| Compound | Space group | Method | Result |
|---|---|---|---|
| Y₂FeSbO₇ | Imma, no. 74 | ML-DFT (r2SCAN) | lattice vibrational free energy at 50 K 65.6 meV/atom |
| Ni₃AsN | Pm3̄m, no. 221 | ML-DFT (r2SCAN) | θCW 99 K |